* ZrCo₅Au₂ (Pbam): ML-r2SCAN meta-GGA permittivity at 633 nm (ε2) 24.9
* Pt₆SnSb (I4/mmm): ML-r2SCAN meta-GGA permittivity at 633 nm (ε2) 31.9